Values estimated by a neural network for real and hypothetical materials

PtCoO2(01−12)/CoAl(110) interface / ML-r2SCAN+rVV10 (remark: this method failed a lab check) / ideal work of separation 2.78 J/m^2
Cu(001) on TeO2(101) (paratellurite structure) / ML-r2SCAN+rVV10 (remark: this method failed a lab check) / ideal work of separation 0.89 J/m^2
Zr-terminated Zr2SnC(0001)/Cu(111) interface / ML-r2SCAN+rVV10 (remark: this method failed a lab check) / ideal work of separation 3.91 J/m^2
RuO2(110)/Pb(001) interface / ML-r2SCAN+rVV10 (remark: this method failed a lab check) / ideal work of separation 1.51 J/m^2